# Learned estimates of DFT results for known or invented materials (not calculations)

formula & method & segregation free energy at grain boundaries (ΔF_seg) [eV] \\
\hline
barium in hexagonal close-packed cobalt at 550 K & ML-r2SCAN meta-GGA & -2.07 \\
yttrium in iridium at 850 K & ML-r2SCAN meta-GGA & -1.44 \\
bromine in palladium at 450 K & ML-r2SCAN meta-GGA & -0.82 \\
potassium in molybdenum at 850 K & ML-r2SCAN meta-GGA & -2.24 \\
tellurium in nickel at 550 K & ML-r2SCAN meta-GGA & -0.93 \\
bismuth in nickel at 900 K & ML-r2SCAN meta-GGA & -1.13 \\
iodine in silver at 400 K & ML-r2SCAN meta-GGA & -0.70 \\
zirconium in rhodium at 600 K & ML-r2SCAN meta-GGA & -0.56 \\
germanium in copper at 800 K & ML-r2SCAN meta-GGA & -0.38 \\
Se in Al at 700 K & ML-r2SCAN meta-GGA & -0.88 \\
indium in ruthenium at 750 K & ML-r2SCAN meta-GGA & -0.73 \\
rhenium in copper at 900 K & ML-r2SCAN meta-GGA & -0.26 \\
lithium in tungsten at 650 K & ML-r2SCAN meta-GGA & -0.82 \\
zirconium in tantalum at 500 K & ML-r2SCAN meta-GGA & -0.54 \\
vanadium in hexagonal close-packed cobalt at 600 K & ML-r2SCAN meta-GGA & -0.16 \\
germanium in tungsten at 900 K & ML-r2SCAN meta-GGA & -1.47 \\
indium in nickel at 500 K & ML-r2SCAN meta-GGA & -0.74 \\
fluorine in molybdenum at 650 K & ML-r2SCAN meta-GGA & -2.68 \\
tellurium in rhodium at 700 K & ML-r2SCAN meta-GGA & -0.91 \\
carbon in ruthenium at 500 K & ML-r2SCAN meta-GGA & -1.09 \\
Na in Ag at 750 K & ML-r2SCAN meta-GGA & -0.24 \\
chlorine in gold at 900 K & ML-r2SCAN meta-GGA & -0.50 \\
zirconium in titanium at 650 K & ML-r2SCAN meta-GGA & -0.16 \\
barium in aluminum at 700 K & ML-r2SCAN meta-GGA & -2.22 \\
technetium in gold at 450 K & ML-r2SCAN meta-GGA & -0.11 \\
gold in aluminum at 400 K & ML-r2SCAN meta-GGA & -0.47 \\
P in Ni at 800 K & ML-r2SCAN meta-GGA & -1.01 \\
I in Ru at 550 K & ML-r2SCAN meta-GGA & -1.45 \\
indium in titanium at 900 K & ML-r2SCAN meta-GGA & -0.23 \\
Hf in Co at 900 K & ML-r2SCAN meta-GGA & -0.75 \\
niobium in platinum at 800 K & ML-r2SCAN meta-GGA & -0.05 \\
hydrogen in nickel at 900 K & ML-r2SCAN meta-GGA & -0.26 \\